# Estimates from a network trained on simulations for materials that may not exist (not first-principles results)

Formula  Symmetry  Theory  Hole eff. mass [m_e]
SrMo2O4  P-1  ML-r2SCAN+rVV10  2.77
K₃PaSr₂S₆  C2/m  ML-r2SCAN+rVV10  3.3